Approximate values: calculated results with some random noise added.

Question: For the P-doped a-Ti0.50Si0.50/Si contact (sample 14, dopant on Si site 4 in plane 5, with 4 Si neighbors), what is the ΔΦ_Bn in approximate HSE06+SOC? Answer: about -0.72 eV.
In this work, the ΔΦ_Bn for B for Si in the film (site 6, with 6 Ti, 1 Ge and 1 Si as neighbours) at a contact of amorphous Ti0.33(Si,Ge)0.67 on Si0.5Ge0.5, sample 2 at the approximate r2SCAN (VASP, relaxed) level is -0.3 eV.
For C replacing O complexed with Ta replacing Zr in baddeleyite (zirconia), we find the approximate r²SCAN minimum energy found with respect to the nearest pair for charge -1 and defect–defect distance 4.4 Å to be 0.83 eV.
Going by approximate r²SCAN, the single-vacancy formation energy for vacancy-assisted diffusion of substitutional Ga on Cu sites in Cu (copper) should be 0.88 eV.
We consider Cu migration by the vacancy mechanism in CdTe (F-43m, zinc-blende, on Cd's site, paired with a vacancy of Cd, charge -2, unpaired electrons: 1), for which the approximate r²SCAN highest transition-state energy among solute hops is about 0.85 eV.
We report the approximate r2SCAN with HSE06 band edges p-type barrier height for Sc5Sn3 on ZnO(000-1) (remark: this method failed its lab check) as about 2.93 eV.
